- amorphous ZnO–Ga₂O₃–SnO₂ (78.4 mol% ZnO, 13.6 mol% Ga₂O₃, 8 mol% SnO₂): ML-r2SCAN+rVV10 (remark: a learned potential made the glass) formation energy -1.69 eV/atom
- tetragonal CP₂Ti₆ [P4₂/mnm, No. 136], (110) facet: ML-r2SCAN meta-GGA surface energy 2.22 J/m2
- Ag on Ga2AsSb(110): ML-r2SCAN meta-GGA interface energy 0.66 J/m²
- SrAg2F6 [Cmcm]: ML-r2SCAN0 predicted band gap 4.31 eV
- TaAl4Bi2Pd12 [P42/mnm]: ML-r2SCAN meta-GGA (remark: without LO-TO splitting) top optical phonon 307 cm-1
- Zr2Mn2Ge2C [I4/mmm]: ML-r2SCAN meta-GGA plasma frequency 2.32 eV
- C2/m aluminum niobate (001) on Fd3̄m germanium(111): ML-r2SCAN+rVV10 (remark: this method failed a lab check) work of separation 0.62 J/m²
- junction between germanium and AlₓGa₁₋ₓP (x = 0.25) (substrate: AlP(001)): ML-HSE06 + SOC (remark: this method failed a lab check) hole barrier from the first layer into the second 1.46 eV
- amorphous SiO₂/HfO₂ stack with an oxide layer whose cations are 75% tungsten and 25% tantalum: ML-r2SCAN meta-GGA (remark: a learned potential made the glass; this method failed a lab check; the HfO2 is largely crystalline) threshold shift -0.216 V
- orthorhombic Cl₂Cs₄PdTe₂ [Cmmm, No. 65]: ML-HSE06 hybrid DFT predicted band gap 1.37 eV
- trigonal FrHoO₈P₂Rb₂ [P3̄m1, No. 164]: ML-r2SCAN meta-GGA energy of formation -2.80 eV/atom
- Fm3̄m lead(110) contact to P6₃/m Ba₄Ta₂O₉(0001): ML-r2SCAN+rVV10 with HSE06 band edges (remark: this method failed a lab check) electron barrier 2.37 eV